Neural-network predictions for real and hypothetical materials (not calculations)

With ML-r2SCAN+rVV10 with HSE06 band edges, we obtain for single-layer GaS/VSe2 (remark: this method failed a lab check) an electron Schottky barrier of 1.58 eV.
Calculations on single-layer MoSi2N4/Cd(0001) with ML-r2SCAN+rVV10 with HSE06 band edges (remark: this method failed a lab check) yield an electron Schottky barrier of 0.08 eV.
Calculations on single-layer ZrS2/NiAl(110) with ML-r2SCAN+rVV10 with HSE06 band edges (remark: this method failed a lab check) yield an electron Schottky barrier of 0.39 eV.
Calculations on single-layer PtS2/NbC(100) with ML-r2SCAN+rVV10 with HSE06 band edges (remark: this method failed a lab check) yield an electron Schottky barrier of 0.70 eV.
With ML-r2SCAN+rVV10 with HSE06 band edges, we obtain for single-layer PtSe2/AuIn2(111) (remark: this method failed a lab check) an electron Schottky barrier of 0.75 eV.
With ML-r2SCAN+rVV10 with HSE06 band edges, we obtain for single-layer WSe2/TaN(100) (remark: this method failed a lab check) an electron Schottky barrier of 0.44 eV.
With ML-r2SCAN+rVV10 with HSE06 band edges, we obtain for single-layer InSe/Ru(10-10) (remark: this method failed a lab check) an electron Schottky barrier of 1.02 eV.
With ML-r2SCAN+rVV10 with HSE06 band edges, we obtain for single-layer ZrS3/MoSi2(110) (remark: this method failed a lab check) an electron Schottky barrier of 0.10 eV.
Calculations on monolayer GaS on Pt(111) with ML-r2SCAN+rVV10 with HSE06 band edges (remark: this method failed a lab check) yield an electron Schottky barrier of 1.12 eV.
With ML-r2SCAN+rVV10 with HSE06 band edges, we obtain for single-layer GaTe/Zn(0001) (remark: this method failed a lab check) an electron Schottky barrier of 0.61 eV.
With ML-r2SCAN+rVV10 with HSE06 band edges, we obtain for single-layer PbI2/Sb(0001) (remark: this method failed a lab check) an electron Schottky barrier of 0.06 eV.
With ML-r2SCAN+rVV10 with HSE06 band edges, we obtain for monolayer MoTe2 on Pt(111) (remark: this method failed a lab check) an electron Schottky barrier of 0.85 eV.
Calculations on single-layer Bi2Se3/ZrSiS with ML-r2SCAN+rVV10 with HSE06 band edges (remark: this method failed a lab check) yield an electron Schottky barrier of -0.51 eV.
With ML-r2SCAN+rVV10 with HSE06 band edges, we obtain for monolayer WSi2N4 on TiS2 (remark: this method failed a lab check) an electron Schottky barrier of 2.38 eV.
With ML-r2SCAN+rVV10 with HSE06 band edges, we obtain for single-layer WS2/In(101) (remark: this method failed a lab check) an electron Schottky barrier of 0.35 eV.
Calculations on single-layer MoSe2/Ir(111) with ML-r2SCAN+rVV10 with HSE06 band edges (remark: this method failed a lab check) yield an electron Schottky barrier of 0.90 eV.
With ML-r2SCAN+rVV10 with HSE06 band edges, we obtain for single-layer ZrNCl/Ag(111) (remark: this method failed a lab check) an electron Schottky barrier of 0.12 eV.
With ML-r2SCAN+rVV10 with HSE06 band edges, we obtain for single-layer SnO/Hf(0001) (remark: this method failed a lab check) an electron Schottky barrier of 1.60 eV.
With ML-r2SCAN+rVV10 with HSE06 band edges, we obtain for single-layer α-In2Se3 (tetrahedral In down)/WSi2(110) (remark: this method failed a lab check) an electron Schottky barrier of 0.15 eV.
Calculations on monolayer TiS3 on NbC(100) with ML-r2SCAN+rVV10 with HSE06 band edges (remark: this method failed a lab check) yield an electron Schottky barrier of 0.11 eV.
With ML-r2SCAN+rVV10 with HSE06 band edges, we obtain for single-layer SnS/TiS2 (remark: this method failed a lab check) an electron Schottky barrier of 1.89 eV.
With ML-r2SCAN+rVV10 with HSE06 band edges, we obtain for single-layer α-In2Se3 (octahedral In down)/PdTe2 (remark: this method failed a lab check) an electron Schottky barrier of -0.30 eV.
Calculations on single-layer GeS/Pb(100) with ML-r2SCAN+rVV10 with HSE06 band edges (remark: this method failed a lab check) yield an electron Schottky barrier of 0.88 eV.
Calculations on single-layer GeS/Pt(111) with ML-r2SCAN+rVV10 with HSE06 band edges (remark: this method failed a lab check) yield an electron Schottky barrier of 1.17 eV.